Values estimated by a neural network for known or invented materials

monolayer WS2/a-Zn0.8Si0.2O1.2 interface | ML-r2SCAN with hybrid band edges (remark: a learned potential made the glass; this method failed a lab check) | Ec(Zn0.8Si0.2O1.2) - Ec(WS2): 0.66 eV
amorphous Al0.9Mg0.1O1.45 on InP | ML-r2SCAN with hybrid band edges (remark: a learned potential made the glass; this method failed a lab check) | Ec(Al0.9Mg0.1O1.45) - Ec(InP): 2.80 eV